Estimated by a model fitted to DFT

We ran ML-predicted DFT-HSE06 on a substitutional phosphorus impurity complexed with the vanadium interstitial in diamond cubic Si (Fd-3m) and found that its binding energy (positive if they attract) (P_Si(+1) + vanadium_i(0) → P_Si–vanadium_i(+1)) is 0.19 eV. We ran ML-estimated DFT-HSE06 on a vacancy of Al next to interstitial Co in α-Al2O3 (R-3c) and found that its binding energy (positive if they attract) (v_Al(-3) + Co_i(+1) → v_Al–Co_i(-2)) is 2.53 eV. We ran ML-DFT-HSE06 on Mo_Ga-Liᵢ in β-Ga₂O₃ and found that its binding energy (positive if they attract) (Mo_Ga(+3) + Li_i(+1) → Mo_Ga–Li_i(+4)) is -1.01 eV. When V_Ga-Niᵢ in ZB GaAs is calculated with ML-estimated DFT-HSE06 (remark: shallow levels aren't counted), the transition level above valence band (-1/-2) is 0.9 eV. We ran ML-predicted DFT-r2SCAN on Ga migration by the interstitial mechanism in LaAlO3 (R-3c) (rhombohedral, charge +3) and found that its migration barrier is 0.99 eV. We ran ML-predicted DFT-HSE06 on Si on Hf's site next to interstitial Fe in monoclinic HfO2 (P21/c) and found that its binding energy (positive if they attract) (Fermi level at mid-gap) is 1.18 eV. When Hf on Si's site next to Te on O's site in alpha-quartz SiO2 (P3221) is calculated with estimated DFT-HSE06 (remark: shallow levels aren't counted), the transition level above valence band (-1/-2) is 7.52 eV. We ran ML-predicted DFT-HSE06 on Ba_Ti-Mnᵢ in rutile TiO₂ and found that its binding energy (positive if they attract) (Ba_Ti(-2) + Mn_i(+1) → Ba_Ti–Mn_i(-1)) is 0.29 eV. When Cr migration by the interstitial mechanism in BAs (F-43m) (zinc-blende, charge +3) is calculated with ML-estimated DFT-r2SCAN, the migration barrier is 2.43 eV. We ran surrogate DFT-HSE06 on Cu on Mo's site next to interstitial F in 2H-MoS2 (P63/mmc) and found that its binding energy (positive if they attract) (Fermi level at mid-gap) is 0.09 eV. When Ga_Ca-N_F in CaF₂ (Fm-3m) is calculated with ML-DFT-HSE06 (remark: shallow levels aren't counted), the transition level below conduction band (+1/0) is 6.48 eV. We ran ML-DFT-r2SCAN on Au migration by the vacancy mechanism in SiC (P63mc) (4H, on Si's site, paired with a vacancy of Si, charge +1) and found that its migration barrier is 3.88 eV. We ran ML-DFT-HSE06 on Clᵢ-Hᵢ in hexagonal La₂O₃ and found that its binding energy (positive if they attract) (Cl_i(+1) + H_i(+1) → Cl_i–H_i(+2)) is 0.17 eV. We ran ML-estimated DFT-HSE06 on Ti_Ge-Mnᵢ in diamond-cubic Ge (Fd-3m) (remark: shallow levels aren't counted) and found that its transition level above valence band (+1/0) is 0.67 eV. When diffusion of interstitial tin in rhombohedral LiTaO₃ (R3c) (charge state +4) is calculated with ML-estimated DFT-r2SCAN, the migration barrier is 2.96 eV. When Sr_Zr-Cᵢ in m-ZrO₂ is calculated with ML-predicted DFT-HSE06, the binding energy (positive if they attract) (Sr_Zr(-2) + C_i(+1) → Sr_Zr–C_i(-1)) is 0.89 eV. When Ga_Ge-Y_Ge in rutile GeO₂ (P4₂/mnm) is calculated with surrogate DFT-HSE06, the binding energy (positive if they attract) (Ga_Ge(0) + Y_Ge(+1) → Ga_Ge–Y_Ge(+1)) is 0.76 eV. We ran surrogate DFT-HSE06 on O_Si-Nᵢ in sinoite (Si₂N₂O) and found that its binding energy (positive if they attract) (O_Si(0) + N_i(0) → O_Si–N_i(0)) is 2.95 eV. When O on N's site next to interstitial Be in beta-Si3N4 (P63/m) is calculated with ML-estimated DFT-HSE06 (remark: shallow levels aren't counted), the transition level above valence band (+3/+1) is 1.67 eV. When P_In-Ti_In in ZB InP is calculated with ML-predicted DFT-HSE06, the binding energy (positive if they attract) (P_In(0) + Ti_In(0) → P_In–Ti_In(0)) is 0.31 eV. When Cd_Ga-Zn_Ga in wurtzite GaN is calculated with ML-estimated DFT-HSE06 (remark: shallow levels aren't counted), the transition level above valence band (0/-1) is 0.43 eV. When diffusion of interstitial arsenic in bixbyite In₂O₃ (Ia-3) (charge state -1) is calculated with estimated DFT-r2SCAN, the migration barrier is 1.39 eV. We ran estimated DFT-HSE06 on diffusion of interstitial chlorine in bixbyite Y₂O₃ (Ia-3) (charge state +1) and found that its migration barrier is 1.82 eV. When In_Cu-Nᵢ in cuprite (Cu₂O) is calculated with ML-DFT-HSE06, the binding energy (positive if they attract) (In_Cu(+1) + N_i(0) → In_Cu–N_i(+1)) is 0.29 eV. When Ta_In-V_Ga in InGaZnO₄ (P2/m) (an ordered alloy) is calculated with ML-DFT-HSE06, the binding energy (positive if they attract) (Ta_In(+2) + v_Ga(-2) → Ta_In–v_Ga(0)) is 1.68 eV. When a vacancy of N next to interstitial Ni in BN (F-43m) is calculated with ML-DFT-HSE06, the binding energy (positive if they attract) (between neutral defects) is 4.07 eV. When C on Se's site next to O on Se's site in 2H-WSe2 (P63/mmc) is calculated with estimated DFT-HSE06 (remark: shallow levels aren't counted), the transition level above valence band (-1/-2) is 1.23 eV. We ran surrogate DFT-HSE06 on P_C-Cuᵢ in diamond (C) and found that its binding energy (positive if they attract) (P_C(+1) + Cu_i(+1) → P_C–Cu_i(+2)) is -1.3 eV. We ran ML-predicted DFT-HSE06 on As_S-Ta_Zn in zinc blende ZnS (F-43m) and found that its binding energy (positive if they attract) (between neutral defects) is 2.83 eV. We ran surrogate DFT-HSE06 on In_Sn-Y_Sn in romarchite (SnO) and found that its binding energy (positive if they attract) (Fermi level at the conduction band's bottom) is 0.24 eV.